A fitted model's guesses for materials that may not exist

Pd$_{7}$Pt$_{8}$Rh in Cmcm by ML-DFT (r2SCAN) -> highest plasma frequency 6.15 eV
YMg$_{2}$Ga$_{2}$ in I4/mmm by ML-DFT (r2SCAN) -> absorption of a small sphere in water (400 to 700 nm) 18.1 μm²/μm³
EuTeO$_{4}$ in I4$_{1}$/amd by ML-DFT (r2SCAN) -> sunlight absorbed by an opaque piece 84.8 %
La$_{8}$Y$_{2}$In in C2/m by ML-DFT (r2SCAN) -> resistivity times mean free path along worst axis 31.8 ×10⁻¹⁶ Ω m²
Nb6AlAs2 in P-62m by ML-DFT (r2SCAN) -> longitudinal sound speed 5.95 km/s
YMg$_{3}$Ti$_{2}$Zn$_{14}$Pd$_{2}$ in Ima2 by ML-DFT (r2SCAN) -> daylight through a 10 nm film 20.4 %
Al$_{4}$SnSb$_{2}$Te in P$\bar{4}$2m by ML-DFT (r2SCAN) -> largest longitudinal e 0.15 C/m²
La7Bi2Se2 in Imm2 by ML-DFT (r2SCAN) -> states at the Fermi level 0.73 per eV per atom